Properties predicted by machine learning for real and hypothetical materials (not simulated directly).

Task: estimate the ML-HSE06 on a learned potential's paths result for migration of the Mg interstitial in Cu₇MgO₈ in No. 156 (ion charge: 2, path: the easiest).
Answer: migration energy 0.94 eV

Q: What does ML-r2SCAN on a learned potential's paths give for migration of the Au interstitial in Au₃Ti₃N in No. 227 (path: the easiest)?
A: The migration energy is 0.36 eV.

Q: What does ML-r2SCAN on a learned potential's paths give for F migration by the interstitial mechanism in Cs2(OH)F in P21/m (charge: -1, path: the easiest)?
A: The migration energy is 0.26 eV.

Q: What does ML-r2SCAN on a learned potential's paths give for Ag vacancy migration in Ag₃LiRb₂F₁₂ in No. 148 (ion charge: 1, path: the easiest)?
A: The migration energy is 1.55 eV.

Q: What does ML-HSE06 on a learned potential's paths give for Hg migration by the interstitial mechanism in Hg2Ge2SbP3 in C2 (charge: 2, path: the easiest)?
A: The migration energy is 0.49 eV.

Task: estimate the ML-HSE06 on a learned potential's paths result for Mg vacancy migration in ZnMg₂TeSe₂ in No. 36 (ion charge: 2, path: the easiest).
Answer: migration energy 0.71 eV

Task: estimate the ML-r2SCAN on a learned potential's paths result for migration of the B interstitial in RbNaB₂F₈ in No. 166 (ion charge: 1, path: the easiest).
Answer: migration energy 0.53 eV

Q: What does ML-r2SCAN on a learned potential's paths give for O migration by the vacancy mechanism in HgCuO2 in P4/mmm (path: the easiest)?
A: The migration energy is 0.91 eV.

Task: estimate the ML-r2SCAN+rVV10 on a learned potential's paths result for migration of the Se interstitial in Al₂Se₃ (aluminium selenide) in No. 169 (path: the easiest).
Answer: migration energy 0.37 eV

Q: What does ML-r2SCAN on a learned potential's paths give for Si vacancy migration in Zr₄GeSi₃ in No. 11 (path: the easiest)?
A: The migration energy is 1.10 eV.

Task: estimate the ML-r2SCAN on a learned potential's paths result for O vacancy migration in V₅O₄ in No. 87 (path: the easiest).
Answer: migration energy 1.99 eV

Q: What does ML-HSE06 on a learned potential's paths give for migration of the Ga interstitial in Ga₂Nb₃Si₄ in No. 160 (path: the easiest)?
A: The migration energy is 0.43 eV.

Task: estimate the ML-r2SCAN on a learned potential's paths result for S migration by the interstitial mechanism in Mn7Sb4S4 in C2/m (path: the easiest).
Answer: migration energy 0.59 eV

Task: estimate the ML-r2SCAN on a learned potential's paths result for Si vacancy migration in ZnGdSi₃ in No. 65 (path: the easiest).
Answer: migration energy 0.50 eV

Q: What does ML-HSE06 on a learned potential's paths give for Sr migration by the vacancy mechanism in SrHf4O9 in Pmmn (charge: 2, path: the easiest)?
A: The migration energy is 1.53 eV.

Q: What does ML-r2SCAN on a learned potential's paths give for migration of the O interstitial in CeO (cerium monoxide) in No. 189 (path: the easiest)?
A: The migration energy is 1.16 eV.

Q: What does ML-r2SCAN on a learned potential's paths give for Mn migration by the interstitial mechanism in Mn4Fe2SiSn in Cm (path: the easiest)?
A: The migration energy is 0.49 eV.

Q: What does ML-r2SCAN on a learned potential's paths give for Cu migration by the vacancy mechanism in BaCu2Ga3 in Cmcm (path: the easiest)?
A: The migration energy is 1.33 eV.

Task: estimate the ML-HSE06 on a learned potential's paths result for Br vacancy migration in MnUMg₃Cs₃Br₁₄ in No. 14 (ion charge: -1, path: the easiest).
Answer: migration energy 0.50 eV

Q: What does ML-HSE06 on a learned potential's paths give for Mg vacancy migration in Mg₄SSe₃ in No. 160 (ion charge: 2, path: the easiest)?
A: The migration energy is 0.78 eV.

Q: What does ML-r2SCAN on a learned potential's paths give for Ca vacancy migration in CaGa₂O₄ (calcium gallate) in No. 227 (ion charge: 2, path: the easiest)?
A: The migration energy is 0.63 eV.

Q: What does ML-r2SCAN on a learned potential's paths give for O migration by the vacancy mechanism in LaSbO4 in P21/c (charge: -2, path: the easiest)?
A: The migration energy is 0.66 eV.

Q: What does ML-r2SCAN on a learned potential's paths give for Y vacancy migration in AlYO₂S in No. 119 (ion charge: 2, path: the easiest)?
A: The migration energy is 3.24 eV.

Q: What does ML-r2SCAN on a learned potential's paths give for Mg migration by the vacancy mechanism in MgCaSe2 in P31c (charge: 2, path: the easiest)?
A: The migration energy is 0.92 eV.

Q: What does ML-HSE06 on a learned potential's paths give for vanadium vacancy migration in V₄Ta₂O₉ in No. 15 (ion charge: 3, path: the easiest)?
A: The migration energy is 1.62 eV.

Task: estimate the ML-r2SCAN on a learned potential's paths result for Zn vacancy migration in Zn₃Th₃C in No. 227 (path: the easiest).
Answer: migration energy 0.68 eV

Q: What does ML-r2SCAN on a learned potential's paths give for Be vacancy migration in BeSe (beryllium selenide) in No. 216 (ion charge: 2, path: the easiest)?
A: The migration energy is 1.67 eV.

Task: estimate the ML-r2SCAN on a learned potential's paths result for Se vacancy migration in In₈CoSe₈ in No. 62 (path: the easiest).
Answer: migration energy 1.19 eV

Q: What does ML-r2SCAN on a learned potential's paths give for Er vacancy migration in Er₂C₂Te in No. 139 (path: the easiest)?
A: The migration energy is 2.10 eV.

Task: estimate the ML-HSE06 on a learned potential's paths result for Nb vacancy migration in NbBiCa₂O₆ in No. 36 (ion charge: 2, path: the easiest).
Answer: migration energy 1.91 eV

Task: estimate the ML-HSE06 on a learned potential's paths result for migration of the S interstitial in Pt₃Cu₃V₂Li₂K₃S₁₃ in No. 160 (path: the easiest).
Answer: migration energy 0.79 eV

Task: estimate the ML-HSE06 on a learned potential's paths result for Ag vacancy migration in SnFe₂CdAg₄O₈ in No. 1 (ion charge: 2, path: the easiest).
Answer: migration energy 0.37 eV